- CuZn(110) on Si-ended V3Si(111) (A15 structure): ML-r²SCAN+rVV10 (remark: this method failed a lab check) work of separation 3.15 J/m²
- amorphous Fe56Mo20Co14Cr10: ML-r2SCAN (remark: a learned potential made the glass; the modulus is about 15% above a fully relaxed glass's) Young's modulus 148 GPa